Surrogate-model predictions for possibly hypothetical materials

Se15H10CdO6 (No. 13); ML-r2SCAN+rVV10; effective mass of electrons 1.6 mₑ
AuGaSiO5 (No. 62); ML-GW (G₀W₀@r2SCAN); estimated band-gap energy 4.3 eV